Surrogate-model predictions

crystal & method & remark & result \\
\hline
cubic LaNi$_{2}$ (111) on a B2 YAg (110) substrate & surrogate r2SCAN+rVV10 & - & separation work 1.98 J m-2 \\
I4/mmm In(101) on I4/mcm SrS2(001) & surrogate r2SCAN+rVV10 & this method failed a lab check: work of separation & separation work 1.08 J m-2 \\
Pm-3m ThRh3(100) on Cmcm ZrSi(010) & surrogate r2SCAN+rVV10 & - & separation work 4.99 J m-2 \\
tetragonal TiH$_{2}$ (112) on a cubic SiGe (110) substrate & surrogate r2SCAN+rVV10 & this method failed a lab check: work of separation & separation work 1.93 J m-2 \\
I4/mcm Fe2B(211) on P6/mmm YSi2(10-11) & surrogate r2SCAN+rVV10 & - & separation work 2.73 J m-2 \\
Fm-3m Co2FeAl(111) on P63/mmc MnSb(10-11) & surrogate r2SCAN+rVV10 & - & separation work 3.57 J m-2 \\
rhombohedral KYS$_{2}$ (0001) on a tetragonal Ba$_{2}$ZnN$_{2}$ (001) substrate & surrogate r2SCAN+rVV10 & - & separation work 0.59 J m-2 \\
Ir (001)/orthorhombic perovskite-type CaTiO$_{3}$ (100) & surrogate r2SCAN+rVV10 & this method failed a lab check: a work of adhesion's change between two substrates & ideal work of separation (W$_{sep}$) 1.7 J m-2 \\
orthorhombic SrCO$_{3}$ (100) on a rocksaline MgMoN$_{2}$ (0001) substrate & surrogate r2SCAN+rVV10 & - & separation work 1.13 J m-2 \\
I4/mmm In(101) on P-3m1 Sb2Te(0001) & surrogate r2SCAN+rVV10 & - & separation work 0.5 J m-2 \\
Ce(001) on ZnF2(110) (rutile structure) & surrogate r2SCAN+rVV10 & this method failed a lab check: a work of adhesion's change between two substrates & ideal work of separation (W$_{sep}$) 1.74 J m-2 \\
cubic TmAu (111) on a γ′-Cu$_{3}$Al (001) substrate & surrogate r2SCAN+rVV10 & - & separation work 2.67 J m-2 \\